{"formula": "Sr3Cr21W4N7O", "sg": "P-31m", "xc": "ML-r²SCAN", "ρλ along the worst axis [×10⁻¹⁶ Ω m²]": 264}
{"formula": "MgCu4P2", "sg": "P42/mnm", "xc": "ML-r²SCAN", "ρλ along the worst axis [×10⁻¹⁶ Ω m²]": 38}
{"formula": "Mn6Al3Si4B8Ir3", "sg": "P4/mmm", "xc": "ML-r²SCAN", "ρλ along the worst axis [×10⁻¹⁶ Ω m²]": 124}
{"formula": "La2Fe3Sn4", "sg": "Cmce", "xc": "ML-r²SCAN", "ρλ along the worst axis [×10⁻¹⁶ Ω m²]": 45}